Q: What does ML-r2SCAN meta-GGA give for monoclinic SrGeRuO₅ [Cc, no. 9]?
A: The net spin moment is 0.000 μB per atom.

Task: estimate the ML-r2SCAN meta-GGA result for monoclinic Pd₄Mn₂W [C2/m, no. 12].
Answer: electronic DOS g(E_F) 0.530 per eV per atom

Task: estimate the ML-r2SCAN meta-GGA result for a neutral missing Li atom (V_Li) in tetragonal LiAgSe [P4/nmm, no. 129] (Li-rich growth conditions).
Answer: formation energy before relaxation 2.44 eV

Task: estimate the ML-r2SCAN meta-GGA result for tetragonal AlVCo₂ [P4/mmm, no. 123].
Answer: electronic DOS g(E_F) 0.417 per eV per atom